Machine-learning estimates, not calculations

When vacancy-mediated Te diffusion on the O sublattice in tetragonal titanium dioxide [No. 136] (rutile, doubly positive) is calculated with ML-predicted r2SCAN meta-GGA, the migration barrier is 2.07 eV.